A fitted model's guesses (not calculations).

* monoclinic NiSb$_{2}$Se$_{4}$ in C2/m: ML-r2SCAN+rVV10 electron effective mass 1.15 m_0
* rhombohedral HgIn$_{2}$Se$_{2}$ in R$\bar{3}$m: ML-r2SCAN+rVV10 electron effective mass 0.248 m_0
* O3H6AuBrN2S in P21/c: ML-r2SCAN+rVV10 electron effective mass 0.79 m_0
* monoclinic KPPbS$_{2}$Se$_{10}$ in P2$_{1}$/m: ML-r2SCAN+rVV10 electron effective mass 1.16 m_0
* tetragonal Li$_{15}$O$_{48}$Ta$_{16}$Tl in P4/mnc: ML-r2SCAN meta-GGA electron effective mass 0.75 m_0
* monoclinic O$_{6}$PdS$_{2}$ in P2$_{1}$/c: ML-r2SCAN meta-GGA electron effective mass 2.8 m_0
* trigonal CaClGeS in P$\bar{3}$m1: ML-r2SCAN meta-GGA electron effective mass 0.33 m_0
* Zn8SnS8Cl4 in P-42m: ML-r2SCAN+rVV10 electron effective mass 0.32 m_0
* monoclinic C$_{3}$H$_{8}$ClNO$_{4}$ in P2$_{1}$/c: ML-r2SCAN+rVV10 electron effective mass 3.1 m_0
* monoclinic C$_{11}$H$_{12}$N$_{4}$O in C2/c: ML-r2SCAN+rVV10 electron effective mass 5.5 m_0
* C14H28ZnB2O12S2 in P-1: ML-r2SCAN+rVV10 electron effective mass 6.2 m_0
* monoclinic As$_{2}$La$_{4}$Ni$_{2}$S$_{13}$Zn$_{2}$ in P2$_{1}$: ML-r2SCAN+rVV10 electron effective mass 2.8 m_0